Estimates for ideal, clean interfaces

[ML-r2SCAN+rVV10] Zr (0001) on LaInO3 (100) (remark: this method failed a lab check: work of separation): ideal work of separation (W_sep) = 3.7 J/m2
[ML-r2SCAN+rVV10] Ag (110) on hexagonal CdSe (11-20) (remark: this method failed a lab check: work of separation): ideal work of separation (W_sep) = 0.9 J/m2
[ML-r2SCAN+rVV10] NbB (010)–Ir (111) interface (remark: this method has passed no lab check, and failed one on pairs that react): separation work = 5.5 J/m2
[ML-r2SCAN+rVV10] ZnTiO3 (10−14)–TiAl (101) interface (remark: this method failed a lab check: a work of adhesion's change between two substrates): separation work = 2.1 J/m2
[ML-r2SCAN+rVV10] Ti2GaC (0001) on Tm (10-10): ideal work of separation (W_sep) = 3.2 J/m2
[ML-r2SCAN+rVV10] Si3Ge (110) [diamond structure (100)] on IrP3 (100): ideal work of separation (W_sep) = 2.2 J/m2
[ML-r2SCAN+rVV10] Ir (110) on PdGa (110): ideal work of separation (W_sep) = 4.6 J/m2
[ML-r2SCAN+rVV10] Pm-3m CoAl(111) on P63/mmc TaS2(0001): ideal work of separation (W_sep) = 2.4 J/m2